Compound  Functional  Remark  per-atom formation energy [eV/atom]
Al0.78Ta0.22OxNy glass (N/(N+O) = 0.05)  ML-r2SCAN+rVV10  a learned potential made the glass  -3.1
Si0.62Na0.19W0.19O1.905 glass  ML-r2SCAN+rVV10  a learned potential made the glass  -2.7
Si0.72Al0.15B0.13O1.86 glass  ML-r2SCAN+rVV10  a learned potential made the glass  -2.9
amorphous Sb34Te59Se7  ML-r2SCAN+rVV10  a learned potential made the glass  0.0